Learned estimates of DFT results for possibly hypothetical materials (not first-principles results).

WTiCo amorphous alloy (atomic ratio W:Ti:Co = 81:11:8) by ML-r2SCAN (remark: a learned potential made the glass; the modulus is about 15% above a fully relaxed glass's) => Young's modulus 202 GPa